# Approximate values from a learned model for real and hypothetical materials

With ML-DFT (r2SCAN), we obtain for V3Bi6IrPt12Au2 in R3m a resistivity ρ at 300 K of 69 μΩ·cm.

With ML-DFT (r2SCAN), we obtain for orthorhombic Ta8Zr3P7 in Cmmm a resistivity ρ at 300 K of 62 μΩ·cm.

With ML-DFT (PBEsol), we obtain for orthorhombic Bi3PdZr in Cmcm a resistivity ρ at 300 K of 58 μΩ·cm.

Calculations on tetragonal Cu2RuTi2 in I4/mmm with ML-DFT (PBEsol) yield a resistivity ρ at 300 K of 17.1 μΩ·cm.

With ML-PBEsol + SOC, we obtain for cubic Bi3Sr in Pm-3m a resistivity ρ at 300 K of 44.9 μΩ·cm.

With ML-DFT (r2SCAN), we obtain for monoclinic Ga3Cu7La2 in P2/m a resistivity ρ at 300 K of 24.8 μΩ·cm.

With ML-DFT (r2SCAN), we obtain for cubic Mo6ZnN6 in Fm-3m a resistivity ρ at 300 K of 75 μΩ·cm.

With ML-DFT (r2SCAN), we obtain for LaCo2B2C in I4/mmm a resistivity ρ at 300 K of 22.9 μΩ·cm.

With ML-DFT (r2SCAN), we obtain for cubic TaF3 in Pm-3m a resistivity ρ at 300 K of 35.2 μΩ·cm.

Calculations on monoclinic Rh4Sr3O12 in P2_1/m with ML-DFT (r2SCAN) yield a resistivity ρ at 300 K of 173 μΩ·cm.

With ML-DFT (r2SCAN), we obtain for tetragonal MgTb2Ge2H in P4/mbm a resistivity ρ at 300 K of 50 μΩ·cm.

With ML-PBEsol + SOC, we obtain for hexagonal In3Pt2AgSc3 in P-62m a resistivity ρ at 300 K of 34.4 μΩ·cm.